Machine-learning estimates, not calculations

1. β-Ga2O3, one Li atom in place of a host Ga atom directly beside La at a site normally held by Ga: estimated HSE06 (remark: shallow levels aren't counted) E(-1/-2) − E_VBM 1.92 eV
2. alpha-quartz GeO2, single Ge vacancy next to the O interstitial: estimated HSE06 (remark: shallow levels aren't counted) 0/-1 transition level relative to the CBM (downward) 2.04 eV
3. diamond cubic Si [Fd-3m], complex of a vacancy left by a missing Si atom and Ag on the Si sublattice at nearest-neighbour separation: estimated HSE06 (remark: shallow levels aren't counted) transition level above valence band (-1/-2) 1.1 eV
4. monoclinic HfO2, nearest-neighbor pair of substitutional tungsten on the hafnium sublattice and tantalum on the hafnium site: ML-HSE06 fixed-charge binding energy for Ta_Hf(+1) + W_Hf(+2) → Ta_Hf–W_Hf(+3) -0.27 eV
5. 4H-SiC, S_C substitution beside substitutional chlorine on the carbon sublattice: ML-predicted HSE06 association energy for Cl_C(0) + S_C(+1) → Cl_C–S_C(+1) 0.85 eV
6. hexagonal La2O3, complex of an O vacancy and a Fe atom at an interstitial site: ML-estimated HSE06 binding energy (positive if they attract) (v_O(+2) + Fe_i(+1) → v_O–Fe_i(+3)) 0.05 eV
7. wurtzite AlN, Cl_N-Si_Al pair: ML-estimated HSE06 neutral complex dissociation energy 1.54 eV
8. HfZrO4 [Pc], Br replacing an O atom paired with interstitial C, an ordered alloy: ML-predicted HSE06 pair binding energy at total charge +1 0.33 eV
9. anatase (TiO2), Li atom occupying a Ti site paired with interstitial N: surrogate HSE06 binding energy of the -2 complex 0.98 eV
10. zinc-blende AlAs, F_As substitutional defect as a nearest neighbour of the F_As substitutional defect: estimated HSE06 energy lowering upon pairing, F_As(0) + F_As(0) → F_As–F_As(0) 1.17 eV
11. zircon, ZrSiO4, P on Si's site next to interstitial Li: ML-predicted HSE06 neutral binding energy 2.1 eV
12. LaAlO3, interstitial Pt [+2], rhombohedral: ML-estimated HSE06 migration energy 2.47 eV
13. wurtzite BeO, In on interstitial sites, q = +1: ML-predicted HSE06 rate-limiting migration barrier 0.82 eV
14. β-Si3N4, nearest-neighbor pair of a V_N vacancy and an As_Si substitution: surrogate HSE06 (remark: shallow levels aren't counted) transition level above valence band (+2/0) 1.75 eV
15. SnO2, Bi atom at an interstitial site carrying total charge +5, rutile: ML-predicted HSE06 long-range migration barrier 1.66 eV
16. ZB GaAs, Ba at a site normally held by Ga directly beside S at a site normally held by As: surrogate HSE06 binding energy at E_F = the conduction band's bottom 0.93 eV
17. α-quartz SiO2, nearest-neighbour configuration of substitutional As on the O site and N substituting for O: ML-HSE06 (remark: shallow levels aren't counted) ε(-1/-2) referenced to the valence band edge 5.29 eV
18. cubic diamond (C), Be substituting for C paired with Ga substituting for C at nearest-neighbour distance: ML-HSE06 defect-pair binding energy for Be_C(-1) + Ga_C(-1) → Be_C–Ga_C(-2) 0.01 eV
19. TiN [Fm-3m], Ag substituting N and migrating via a N vacancy, rock-salt: surrogate r2SCAN long-range migration barrier 3.57 eV
20. LiTaO3 [R3c], interstitial La in charge state +3, rhombohedral: ML-predicted HSE06 hopping barrier for long-range diffusion 2.48 eV
21. crystalline InGaZnO4, with Ga and Zn ordered in rows, nearest-neighbor pair of Sn substituting for Zn and a F atom occupying an O site: ML-HSE06 binding energy when E_F lies at the conduction band's bottom 0.03 eV
22. Cu2O [Pn-3m], Co in interstitial configuration, q = +3, cuprite: surrogate HSE06 activation energy for migration 0.96 eV
23. h-BN, complex of phosphorus on the nitrogen site and substitutional silicon on the nitrogen sublattice: ML-predicted HSE06 reaction energy gain for P_N(+1) + Si_N(+2) → P_N–Si_N(+3) 0.87 eV
24. germanium, first-neighbour pair formed by the Ga_Ge substitutional defect and interstitial Cl: surrogate HSE06 binding energy (positive if they attract) (Ga_Ge(-1) + Cl_i(+1) → Ga_Ge–Cl_i(0)) 0.68 eV